ML estimates for materials that may not exist (not simulated directly).

Crystal & Symmetry & Method & Static ε$_r$ \\
\hline
Na$_2$NpS$_3$ & P$\bar{6}$ & ML-r2SCAN meta-GGA & 13.4 \\
AlSi$_3$N$_5$ & Cmc2$_1$ & ML-r2SCAN meta-GGA & 7.8 \\
ZnTeO$_4$ & I4$_1$/amd & ML-r2SCAN meta-GGA & 14.0 \\
LiSiOF$_3$ & P1 & ML-r2SCANh & 3.95 \\
lutetium dititanate (Lu$_2$Ti$_2$O$_7$) & Fd$\bar{3}$m & ML-r2SCAN+U and HSE06 & 169 \\
zirconium selenite (Zr(SeO$_3$)$_2$) & Pa$\bar{3}$ & ML-r2SCAN meta-GGA & 11.3 \\
CaZnP$_4$ & C2 & ML-HSEsol & 14.0 \\
Ca$_3$CrO$_6$ & R$\bar{3}$ & ML-r2SCAN and HSE06 & 18.0 \\
Cs$_3$RbYB$_3$Se$_{12}$ & R$\bar{3}$m & ML-r2SCAN+rVV10 and HSE06 & 7.6 \\
BaV2O6 & Pnma & ML-r2SCAN meta-GGA & 17.8 \\
ordered SnZr$_{0.75}$Ti$_{0.25}$O$_3$ & Pm & ML-HSE06 hybrid DFT & 28.8 \\
LiZn$_2$BO$_4$ & Pmn2$_1$ & ML-r2SCAN meta-GGA & 7.9 \\
Na2C3S4 & Ibam & ML-r2SCAN and HSE06 & 6.09 \\
strontium metaantimonate (SrSb$_2$O$_6$) & P$\bar{3}$1m & ML-r2SCAN meta-GGA & 8.7 \\
SrPb$_2$Se$_3$ & Immm & ML-r2SCAN and r2SCAN+rVV10 & 76 \\
Al2Te5 & C2/m & ML-r2SCAN and r2SCAN+rVV10 & 24.3 \\
Sn$_3$TiO$_8$ & P1 & ML-r2SCANh & 17.8 \\
CuHgZnScTe$_4$ & I$\bar{4}$ & ML-r2SCAN and r2SCAN+rVV10 & 13.7 \\
LuV$_3$Cd$_8$Sb$_4$O$_{24}$ & R3 & ML-r2SCAN, with HSE06's ε∞ & 16.4 \\
Tl$_4$CdV$_5$O$_{15}$Cl & P4 & ML-r2SCAN meta-GGA & 20.3 \\
ordered LaMg$_2$In$_{0.5}$Ga$_{0.5}$O$_5$ & P$\bar{3}$1m & ML-r2SCAN+U and HSE06 & 17.7 \\
Pb$_6$SiO$_8$ & F$\bar{4}$3m & ML-r2SCAN and r2SCAN+rVV10 & 16.0 \\
ordered Sr$_{0.75}$Ca$_{0.25}$Ti$_2$O$_5$ & P2/m & ML-r2SCANh & 40.6 \\
AlCu$_2$Ni$_2$Ge$_2$O$_{13}$ & P2 & ML-r2SCAN+U and HSE06 & 16.2 \\